These calculated values have been blurred a little, so none is exact

Formula & Symmetry & Case & Theory & Remark & Result \\
\hline
C & Fd-3m & substitutional boron on the carbon sublattice paired with magnesium substituting for carbon & approximate HSE06 & - & binding energy of the pair in charge state 0 1.57 eV \\
monoclinic HfO2 & P21/c & one Ba atom in place of a host Hf atom immediately neighbouring F at an interstitial site & approximate HSE06 & Ba_Hf–F_i can rearrange into a lower defect; F_i can rearrange into a lower defect & binding energy when E_F lies at mid-gap 0.44 eV \\